Estimates for ideal, clean interfaces

Within ML-estimated r2SCAN+rVV10, β-W(110) grown on LaGa2(10-11) is found to have a W_sep of 3.35 J/m2. ThGe(100) grown on SrSe(100) was studied in ML-estimated r2SCAN+rVV10 (remark: this method failed a lab check: work of separation), where its W_sep equals 1.33 J/m2. Within ML-estimated r2SCAN+rVV10, hexagonal NbN(10-10) grown on FePt(001) is found to have a W_sep of 3.46 J/m2. Within ML-estimated r2SCAN+rVV10, P-6m2 NbN(10-12) on P63/mmc LaSeF(10-10) (remark: this method failed a lab check: work of separation) is found to have a W_sep of 1.59 J/m2. Within ML-estimated r2SCAN+rVV10, Fm-3m ZrO2(111) on Fm-3m K2Se(111) is found to have a W_sep of 0.31 J/m2. P21/m TaSe3(001) on Pm-3n Mo3Ge(110) was studied in ML-estimated r2SCAN+rVV10, where its W_sep equals 2.54 J/m2. Within ML-estimated r2SCAN+rVV10, Os(0001) deposited on PtSi(011) (MnP structure) (remark: this method has passed no lab check, and failed one on pairs that react) is found to have a W_sep of 3.67 J/m2. Within ML-estimated r2SCAN+rVV10, PaIr3(100) grown on SiGe(110) (remark: this method failed a lab check: work of separation) is found to have a W_sep of 4.85 J/m2. Y2C(10-14) grown on K2S3(110) was studied in ML-estimated r2SCAN+rVV10 (remark: this method failed a lab check: work of separation), where its W_sep equals 2.46 J/m2. Os(10-11) grown on trigonal SiO2(01-11) was studied in ML-estimated r2SCAN+rVV10 (remark: this method failed a lab check: work of separation), where its W_sep equals 1.92 J/m2.